Rough figures, taken from calculations and perturbed at random.

The approximate DFT-HSE06 functional places the migration energy barrier along the [0 1 0] direction for diffusion of interstitial vanadium in monoclinic Al<sub>2</sub>O<sub>3</sub> (C2/m, θ-phase, +3 charge state, unpaired electrons: 2) at about 0.8 eV.
The conduction band offset of BN with respect to AlSb for F-43m BN(110) on F-43m AlSb(110), according to approximate r²SCAN+rVV10 with HSE06 band edges, is 1.9 eV.
Here the (0/+) charge transition level above the VBM for B on Si's site next to interstitial H in HfSiO4 (I41/amd) is given by approximate DFT-HSE06 as 0.54 eV.
With exchange and correlation described by approximate DFT-HSE06, the ΔE<sub>seg</sub> (In<sub>0.25</sub>Ga<sub>0.75</sub>As bulk → interface) for Sc in place of Ga or In at the interface of In0.25Ga0.75As on GaAs(001) (1.56×10¹⁴ per cm²) is about 0.0 eV.
